1. bilayer MoO2Cl2: ML-r2SCAN+rVV10 (remark: this method failed a lab check) reversible work of separation per unit interface area 0.199 J m⁻²
2. two-layer CuCN₂H₃: ML-r2SCAN+rVV10 (remark: this method failed a lab check) reversible work of separation per unit interface area 0.352 J m⁻²
3. two-layer YAsS₄: ML-r2SCAN+rVV10 (remark: this method failed a lab check) reversible work of separation per unit interface area 0.228 J m⁻²
4. two-layer NaTi₂O₄(OH): ML-r2SCAN+rVV10 (remark: this method failed a lab check) reversible work of separation per unit interface area 0.502 J m⁻²
5. bilayer NaReO2F4: ML-r2SCAN+rVV10 (remark: this method failed a lab check) reversible work of separation per unit interface area 0.296 J m⁻²
6. two-layer Cl₃Se₄: ML-r2SCAN+rVV10 (remark: this method failed a lab check) reversible work of separation per unit interface area 0.243 J m⁻²
7. bilayer Ta2Pd3Te5: ML-r2SCAN+rVV10 (remark: this method failed a lab check) reversible work of separation per unit interface area 0.355 J m⁻²
8. two-layer HgCdAsI: ML-r2SCAN+rVV10 (remark: this method failed a lab check) reversible work of separation per unit interface area 0.318 J m⁻²
9. two-layer MnSb₂Se₄: ML-r2SCAN+rVV10 (remark: this method failed a lab check) reversible work of separation per unit interface area 0.307 J m⁻²
10. two-layer PdI₂O₆: ML-r2SCAN+rVV10 (remark: this method failed a lab check) reversible work of separation per unit interface area 0.803 J m⁻²
11. two-layer ZnSbCd₃: ML-r2SCAN+rVV10 (remark: this method failed a lab check) reversible work of separation per unit interface area 0.383 J m⁻²
12. two-layer In₂Te₅ (bulk space group 15): ML-r2SCAN+rVV10 (remark: this method failed a lab check) reversible work of separation per unit interface area 0.283 J m⁻²
13. bilayer Na2SeO3: ML-r2SCAN+rVV10 (remark: this method failed a lab check) reversible work of separation per unit interface area 0.302 J m⁻²
14. two-layer PtSbS: ML-r2SCAN+rVV10 (remark: this method failed a lab check) reversible work of separation per unit interface area 0.490 J m⁻²
15. two-layer WSrTeO₆: ML-r2SCAN+rVV10 (remark: this method failed a lab check) reversible work of separation per unit interface area 0.473 J m⁻²
16. two-layer TcCl₃: ML-r2SCAN+rVV10 (remark: this method failed a lab check) reversible work of separation per unit interface area 0.226 J m⁻²
17. two-layer Ca₂WSe₂: ML-r2SCAN+rVV10 (remark: this method failed a lab check) reversible work of separation per unit interface area 0.352 J m⁻²
18. two-layer AcCBr: ML-r2SCAN+rVV10 (remark: this method failed a lab check) reversible work of separation per unit interface area 0.252 J m⁻²
19. bilayer Nb2CuS4: ML-r2SCAN+rVV10 (remark: this method failed a lab check) reversible work of separation per unit interface area 0.404 J m⁻²
20. two-layer V₂Te₂O₇F₂: ML-r2SCAN+rVV10 (remark: this method failed a lab check) reversible work of separation per unit interface area 0.795 J m⁻²
21. two-layer SnCoAsAg₃O₃: ML-r2SCAN+rVV10 (remark: this method failed a lab check) reversible work of separation per unit interface area 0.411 J m⁻²
22. two-layer Zn₃Al₂Se₆: ML-r2SCAN+rVV10 (remark: this method failed a lab check) reversible work of separation per unit interface area 0.311 J m⁻²
23. two-layer AlGeTe₃: ML-r2SCAN+rVV10 (remark: this method failed a lab check) reversible work of separation per unit interface area 0.249 J m⁻²
24. two-layer PbAs₂S₄: ML-r2SCAN+rVV10 (remark: this method failed a lab check) reversible work of separation per unit interface area 0.296 J m⁻²
25. two-layer Pd₂TlS₃: ML-r2SCAN+rVV10 (remark: this method failed a lab check) reversible work of separation per unit interface area 0.501 J m⁻²
26. two-layer NiS: ML-r2SCAN+rVV10 (remark: this method failed a lab check) reversible work of separation per unit interface area 0.454 J m⁻²
27. two-layer GaGeSe: ML-r2SCAN+rVV10 (remark: this method failed a lab check) reversible work of separation per unit interface area 0.251 J m⁻²
28. two-layer YBr₃: ML-r2SCAN+rVV10 (remark: this method failed a lab check) reversible work of separation per unit interface area 0.160 J m⁻²
29. two-layer SrAsS₃: ML-r2SCAN+rVV10 (remark: this method failed a lab check) reversible work of separation per unit interface area 0.260 J m⁻²
30. bilayer AgTe: ML-r2SCAN+rVV10 (remark: this method failed a lab check) reversible work of separation per unit interface area 0.366 J m⁻²
31. two-layer YTe₂S: ML-r2SCAN+rVV10 (remark: this method failed a lab check) reversible work of separation per unit interface area 0.390 J m⁻²
32. two-layer CuSe: ML-r2SCAN+rVV10 (remark: this method failed a lab check) reversible work of separation per unit interface area 0.374 J m⁻²